Ru₂Bi₅O₁₂(1 1 2̄) surface (C2/m) by an ML model of the study of adsorption in HSE06+D4 (starting from r2SCAN+rVV10's structures) → adsorption energy of CO by HSE06+D4 -0.93 eV
Pt (Fm3̄m), dilute Zr solute by ML-r²SCAN → heat of solution from its element -4.37 eV
KSr₄B₃O₉ (Ama2) by ML-r²SCAN → shear modulus 43.7 GPa
Ba2HfReN5 (Pnma), O on N's site by ML-PBE0 (remark: further charges may be stable) → transition level above valence band (+1/0) 2.09 eV
Sn₂Pt₂Pd₃ (C2/m) by ML-r²SCAN → estimated band gap 0.00 eV
AgInCl₄O₁₂ in bilayer form by ML-r2SCAN+rVV10 (remark: this method failed a lab check) → work of separation 0.365 J/m²
Be₂Nb₂Ta (P4/mbm) by ML-r²SCAN → shear modulus 108 GPa
Th₂Rb₃Br₉ (P6₃/mmc) by ML-r2SCAN+rVV10 → bulk modulus 16.3 GPa
cubic BaZrO₃ (110)/monoclinic Gd₃BiO₃ (001) heterojunction by ML-r2SCAN+rVV10 with HSE06 band edges (remark: 4f levels left out) → valence offset (film less substrate) -4.76 eV
Li (110) in contact with TaSi₂ (101̄1) (C40 structure) by ML-r2SCAN+rVV10 (remark: this method failed a lab check) → work of separation 2.14 J/m²
non-crystalline Si₀.₉₅B₀.₀₅O₁.₆₄N₀.₂₂₄ by ML-r2SCAN+rVV10 (remark: a learned potential made the glass) → formation energy -2.67 eV/atom
PbS(1 0 0) surface (Fm3̄m) by ML-r2SCAN+rVV10 → ionization potential 4.46 eV